# Properties predicted by machine learning for possibly hypothetical materials (not calculations)

crystal  method  remark  hole barrier from Bi₂MgO₆ into KNdS₂ [eV]
P4₂/mnm Bi₂MgO₆(100)/R-3m KNdS₂(10-14) heterojunction  ML-r²SCAN+rVV10 with HSE06 band edges  4f levels left out  -1.36